Estimates from a network trained on simulations for materials that may not exist (not calculations).

We ran ML-r²SCAN+U on Cs2PbF4 [I4/mmm] and found that its electron effective mass m* is 0.59 m₀.
When Mg8Ga5CuTe14Se2 [P-42m] is calculated with ML-r²SCAN+rVV10, the electron effective mass m* is 0.242 m₀.
We ran ML-DFT (r2SCAN) on Cs₂ZrCr₃O₁₂ [No. 15] and found that its electron effective mass m* is 4.0 m₀.
When Mg₃Si₃SnGe₂O₁₅ [No. 15] is calculated with ML-DFT (r2SCAN), the electron effective mass m* is 0.44 m₀.